- C18H20CuP6O8 (P-1): ML-r2SCAN+rVV10 CBM effective mass 25.2 m₀
- YNiO3 (Pnma, #62): ML-r2SCAN+U (remark: without LO-TO splitting) top zone-centre optical mode 583 cm-1
- PbWO3(SeO3) (P-1, #2), neutral vacant tungsten site (Va_W), W-rich limit: ML-DFT (r2SCAN) defect formation enthalpy ΔHf 12.55 eV
- AgSb2Se (Pbca, #61): ML-r2SCAN+rVV10 mh 0.61 m₀
- glassy Al67N33 (2.540 g/cm3): ML-r2SCAN+rVV10 (remark: a learned potential made the glass) per-atom formation energy -0.78 eV atom⁻¹
- SrLaAu2 (P4/mmm, #123), (201) facet: ML-DFT (r2SCAN) γ_surf 0.72 J/m2
- Ba5Ga (P4/mmm, #123): ML-DFT (r2SCAN) bulk modulus K 11.1 GPa
- Ta3Cr3C (Fd-3m, #227): ML-DFT (r2SCAN) estimated bandgap 0.00 eV
- Ni2Si/Ga2AsSb (110) stack: ML-r2SCAN with HSE06 band edges (remark: this method failed a lab check) n-SBH 0.04 eV
- CuCaSn (P6_3/mmc, #194): ML-DFT (PBEsol) E_form -0.42 eV atom⁻¹
- amorphous Sb13Se87: ML-r2SCAN+rVV10 (remark: a learned potential made the glass) elastic modulus 13.7 GPa
- Fe(110) on TiN(110) (rock salt structure): ML-r2SCAN+rVV10 (remark: this method failed a lab check) interface separation energy 3.72 J/m2